About these data: all values are estimated by a machine-learned model of the named method and are neither calculated nor measured. Some random noise has been added.

ML-predicted HSE06 | a vacancy with three Sb and one Be on neighbouring lattice sites in silicon (remark: all defects neutral) | total vacancy-dopant binding energy | about 6.8 eV
For the neutral-pair binding energy (positive when the pair is more stable than its separate neutral parts) for the nearest-neighbour configuration of a single Na interstitial and an interstitial Ni atom in SiGe (F-43m), the ML-predicted HSE06 value is 1.19 eV.
Within ML-predicted HSE06, the interstitial trapping energy (energy before capture minus energy after, neutral charge states throughout) for interstitial N added to a dopant-vacancy complex of composition Mg3V in germanium comes to 4.3 eV.
The neutral binding energy (referenced to the two isolated neutral defects, positive if pairing is favoured) obtained with ML-predicted HSE06 for a pair of adjacent defects in SiGe, ordered as zinc blende (the real alloy is random) comprising the O-on-Ge substitution and Ni at an interstitial site is 1.8 eV.
The value we adopt for the ML-predicted HSE06 neutral-pair binding energy of the 1NN complex of Ti occupying one Si site with F on a host lattice site in silicon is 2.7 eV.
When a single Pd interstitial paired with the Sc-on-Ge substitution at nearest-neighbour distance in SiGe is treated with ML-predicted HSE06, the neutral-pair binding energy is about 2.7 eV.
Going by ML-predicted HSE06, the pair binding energy (energy of the isolated neutral defects minus that of the neutral pair) for the nearest-neighbour pair of Sb on the Si sublattice and Zn on a host lattice site in Si (Fd-3m) should be 1.6 eV.
For the nearest-neighbour configuration of Ta at an interstitial site and an extra Au atom between lattice sites in Si (Fd-3m), ML-predicted HSE06 gives the defect-pair binding energy (all species neutral, positive for attraction) as 1.2 eV.
